YNb2O5N (space group P21/c) was studied in ML-r2SCAN, where its effective mass of a hole (m*h) equals 4 m_0.
Within ML-r2SCAN+U, BaV2(P2O7)2 (space group Pna21) is found to have an effective mass of a hole (m*h) of 13 m_0.
Within ML-r2SCAN+U, CsNa2Mg2O4 (space group P21/c) is found to have an effective mass of a hole (m*h) of 7 m_0.
Within ML-r2SCAN+rVV10, Rb2BeGeCl6 (space group R3m) is found to have an effective mass of a hole (m*h) of 1.5 m_0.
La2CuScS5 (space group Cmc21) was studied in ML-r2SCAN, where its effective mass of a hole (m*h) equals 0.9 m_0.
ordered Cs2Te0.5S0.5 (space group P4/mmm) was studied in ML-r2SCAN+rVV10, where its effective mass of a hole (m*h) equals 3 m_0.
Within ML-r2SCAN+rVV10, Rb2PuBr5Cl (space group P-1) is found to have an effective mass of a hole (m*h) of 4 m_0.
Within ML-r2SCAN, Mg2HfO4 (space group Pbam) is found to have an effective mass of a hole (m*h) of 2.2 m_0.
ordered ZnSe0.5S0.5 (space group P63mc) was studied in ML-HSE06 with spin-orbit coupling where it matters, averaged at 300 K, over all directions, where its avg. mh* at the HSE06 level equals 0.8 m_0.
Within ML-r2SCAN, Ca2NpCuNCl6F (space group R-3) is found to have an effective mass of a hole (m*h) of 18 m_0.
Within ML-r2SCAN+rVV10, CuTh4N10H10Br2 (space group P-1) is found to have an effective mass of a hole (m*h) of 6 m_0.
Li2Se (space group I41md) was studied in ML-r2SCAN, where its effective mass of a hole (m*h) equals 1.1 m_0.
Within ML-r2SCAN+rVV10, C11H16In2O2S (space group P-1) is found to have an effective mass of a hole (m*h) of 7 m_0.
Within ML-r2SCAN+rVV10, SnAt2 (space group P-3m1) is found to have an effective mass of a hole (m*h) of 0.5 m_0.
NaLi2Al3S4O12F4 (space group I4/mcm) was studied in ML-r2SCAN+rVV10, where its effective mass of a hole (m*h) equals 6 m_0.
Within ML-r2SCAN+rVV10, C14H12FCdN11 (space group P21) is found to have an effective mass of a hole (m*h) of 11 m_0.
Na3LaSc2S6 (space group C2/m) was studied in ML-r2SCAN, where its effective mass of a hole (m*h) equals 1.0 m_0.
Within ML-r2SCAN+U, Ba2RuNbO6 (space group P213) is found to have an effective mass of a hole (m*h) of 5 m_0.
K3V2WO8 (space group P-3m1) was studied in ML-r2SCAN+U, where its effective mass of a hole (m*h) equals 2.3 m_0.
ZnSiP2 (space group I-42d) was studied in ML-r2SCAN, where its effective mass of a hole (m*h) equals 0.4 m_0.
Within ML-r2SCAN, La3NdSi4O5N6 (space group P213) is found to have an effective mass of a hole (m*h) of 5 m_0.
Within ML-r2SCAN+rVV10, GaAl4Sb5 (space group Imm2) is found to have an effective mass of a hole (m*h) of 0.4 m_0.
KCa3Pb3Cl13 (space group Cm) was studied in ML-r2SCAN+rVV10, where its effective mass of a hole (m*h) equals 2.7 m_0.
Within ML-r2SCAN, Cs2ScTcTeO3F7 (space group Pmm2) is found to have an effective mass of a hole (m*h) of 25 m_0.
SrCu2F6 (space group C2/m) was studied in ML-r2SCAN, where its effective mass of a hole (m*h) equals 25 m_0.
Within ML-r2SCAN+rVV10, C9H9F3N2O3Se (space group P21) is found to have an effective mass of a hole (m*h) of 9 m_0.
Within ML-r2SCAN, Y2CdCoCO6 (space group R-3m) is found to have an effective mass of a hole (m*h) of 3 m_0.
Within ML-r2SCAN+rVV10, Rb2AgNpSe4 (space group Fddd) is found to have an effective mass of a hole (m*h) of 2.2 m_0.
Within ML-r2SCAN, Ni(BF4)F (space group P-1) is found to have an effective mass of a hole (m*h) of 18 m_0.
NaAuI4 (space group P21/c) was studied in ML-r2SCAN+rVV10, where its effective mass of a hole (m*h) equals 1.6 m_0.
Within ML-r2SCAN+rVV10, KTlSr2Br6 (space group R3) is found to have an effective mass of a hole (m*h) of 6 m_0.
Within ML-r2SCAN, KSOsO6 (space group P21/c) is found to have an effective mass of a hole (m*h) of 8 m_0.